Machine-learned estimates follow: all values approximate what the named method would give, and none is a calculation or measurement. Some random noise has been added.

Question: For Ag(111) on rutile-type OsO2(101) with Al at 12.3 atoms per nm² trapped beneath the film (remark: this method has passed no lab check, and failed one on pairs that react), what is the interfacial work of separation (both surfaces relaxed, impurity retained by the one that binds it more strongly) in ML-predicted r2SCAN+rVV10? Answer: 2.41 J/m².
The ML-predicted r2SCAN prediction for the impurity-modified work of separation of AgMg(110) bonded to rhombohedral MoB2-type MoB2(10-14) with Cl at an areal density of 8.6 nm^-2 in between (remark: not checked against measurements) is 0.2 J/m².
ML-predicted r2SCAN predicts the work of adhesion (energy per area to part the interface into relaxed surfaces, leaving the impurity where the energy is lower) for the Sb(0001)-on-NiSi(011) (MnP structure) interface carrying Si at 2.00 monolayer coverage (remark: not checked against measurements) to be 0.32 J/m2.
The ML-predicted r2SCAN+rVV10 prediction for the relaxed work of separation (cost per unit area of detaching the film, with the impurity on the more favourable face) of the Au(001)/Pd2Si(0001) (Fe2P structure) interface after the addition of 8.3e14 atoms/cm² of C (remark: this method has passed no lab check, and failed one on pairs that react) is 1.0 J/m².
System: Ta(110) bonded to TiAl-ended Ti3AlN(001) (antiperovskite structure) with O impurities at 8.9e14 cm⁻² in between (remark: this method has passed no lab check, and failed one on pairs that react); functional: ML-predicted r2SCAN+rVV10; interfacial work of separation (both surfaces relaxed, impurity retained by the one that binds it more strongly): 2.1 J/m².
Next is Al(001) on C54-type TiSi2(111) with 1/3 ML of H trapped beneath the film (remark: not checked against measurements), where ML-predicted r2SCAN puts the relaxed separation energy per unit area at 1.34 J/m2.
For the Ta(110)-on-MoSi-ended Mo3Si(001) (A15 structure) interface carrying Cl at 12.6 atoms per nm² (remark: not checked against measurements), we find the ML-predicted r2SCAN separation energy per unit area (after relaxation, impurity kept on the side that minimizes the energy) to be about 0.8 J/m².
ML-predicted r2SCAN+rVV10 puts the separation energy per unit area (after relaxation, impurity kept on the side that minimizes the energy) for NiGe(210) (MnP structure) coated with TiN(001), with Cl at 10.0 atoms per nm² at the boundary (remark: this method has passed no lab check, and failed one on pairs that react) at 1.01 J/m².
With the ML-predicted r2SCAN functional, the work of adhesion (energy per area to part the interface into relaxed surfaces, leaving the impurity where the energy is lower) for Fe(110) on MnP-type NiGe(011) with 11.2 atoms/nm² of H where the two meet (remark: not checked against measurements) works out to about 1.85 J/m2.
Next is Pt(111) on Al2SiO5(001) (andalusite structure) with Ti at 13.1 atoms per nm² where the two meet (remark: this method failed a lab check: a work of adhesion's change between two substrates), where ML-predicted r2SCAN+rVV10 puts the relaxed interfacial work of separation at about 1.5 J/m2.
Note that the ML-predicted r2SCAN+rVV10 relaxed work of adhesion for Re(0001) deposited over Al impurities at 9.0e14 cm⁻² on TiO2(101) (rutile structure) (remark: this method failed a lab check: a work of adhesion's change between two substrates) is 1.7 J/m2.
As for the Re(0001)/NbN(001) (rock salt structure) junction incorporating a sheet density of 5.2e14 O atoms per cm² (remark: not checked against measurements), the interfacial work of separation (both surfaces relaxed, impurity retained by the one that binds it more strongly) with ML-predicted r2SCAN comes out at 1.2 J/m².
Our ML-predicted r2SCAN+rVV10 estimate of the work of separation (relaxed separated slabs minus the joined interface, per unit area, with the impurity on its preferred side) for Ti(0001)/bismite-type Bi2O3(-101) with a sheet density of 1.3e15 B atoms per cm² between film and substrate (remark: this method failed a lab check: a work of adhesion's change between two substrates) is 2.7 J/m².
Checked the ML-predicted r2SCAN+rVV10 relaxed work of separation for Ag(001) on Al-ended Ti2AlN(0001) (211 MAX structure) with F at a coverage of 0.55 ML between them (remark: this method has passed no lab check, and failed one on pairs that react) and got 0.98 J/m².
System: the Sn(100)/δ-MoN-type MoN(0001) interface after the addition of Al at 7.0 atoms per nm² (remark: not checked against measurements); functional: ML-predicted r2SCAN; relaxed work of adhesion: 1.25 J/m².
System: Ni2B(101) (CuAl2 structure) coated with Pt(111), with 3.1e14 atoms/cm² of B at the boundary (remark: this method has passed no lab check, and failed one on pairs that react); functional: ML-predicted r2SCAN+rVV10; relaxed work of separation (impurity left on the energetically preferred surface): 4.3 J/m2.
System: Ir(111) deposited over H at 10.9 atoms per nm² on Nb2O5(110) (B-type pentoxide structure) (remark: this method failed a lab check: a work of adhesion's change between two substrates); functional: ML-predicted r2SCAN+rVV10; work of separation (relaxed separated slabs minus the joined interface, per unit area, with the impurity on its preferred side): 0.7 J/m2.
For the Cr(110)/YSi(111) (CrB structure) junction incorporating C at a dose of 3.7e14 cm^-2 (remark: this method has passed no lab check, and failed one on pairs that react), the relaxed separation work (lower of the values for leaving the impurity on the film or on the substrate) at the ML-predicted r2SCAN+rVV10 level of theory is 2.9 J/m2.
